Estimates for ideal, clean interfaces

With ML-estimated r2SCAN+rVV10, we obtain for orthorhombic ZrGe$_{2}$(021) covered by cubic LaNi$_{2}$(111) a work of interfacial separation of 2.54 J m⁻².